# Values estimated by a neural network for known or invented materials (not first-principles results)

C10H13Cl2N3O4 (P-1) was studied in ML-r²SCAN+rVV10, where its estimated least direct gap slope with log volume equals 0.82 eV. Within ML-r²SCAN, orthorhombic Tb$_{2}$GeO$_{5}$ (Pnma) (remark: 4f levels left out) is found to have an estimated least direct gap slope with log volume of -5.72 eV. Within ML-r²SCAN, cubic Ba$_{2}$PrClO$_{6}$ (Fm$\bar{3}$m) (remark: 4f levels left out) is found to have an estimated least direct gap slope with log volume of -3.29 eV. monoclinic Cu$_{2}$MgGeSeS$_{3}$ (Cm) was studied in ML-r²SCAN, where its estimated least direct gap slope with log volume equals -4.50 eV. CsBaAsSe4 (Pnma) was studied in ML-r²SCAN+rVV10, where its estimated least direct gap slope with log volume equals 2.00 eV. tetragonal PrSeCl (P4/nmm) was studied in ML-r²SCAN+rVV10 (remark: 4f levels left out), where its estimated least direct gap slope with log volume equals 2.74 eV. Within ML-r²SCAN, tetragonal BaSnNbN$_{3}$ (I4mm) is found to have an estimated least direct gap slope with log volume of 2.25 eV. BaSr2CaCd2Sb4 (P1) was studied in ML-r²SCAN+rVV10, where its estimated least direct gap slope with log volume equals 1.65 eV. triclinic Th$_{3}$CuSe$_{6}$ (P$\bar{1}$) was studied in ML-r²SCAN, where its estimated least direct gap slope with log volume equals 1.16 eV. Within ML-r²SCAN+U, Mn2Hf3O8 (C2/m) is found to have an estimated least direct gap slope with log volume of 2.94 eV. Within ML-r²SCAN, trigonal CsSnSb (P3m1) is found to have an estimated least direct gap slope with log volume of -0.90 eV. rhombohedral lithium hexafluoroniobate (R$\bar{3}$) was studied in ML-r²SCAN, where its estimated least direct gap slope with log volume equals -0.41 eV.